formula; functional; φ_Bn [eV]
Bi(0001)/Ca-ended CaTiO3(010); ML-r2SCAN+rVV10 with HSE06 band edges; 2.04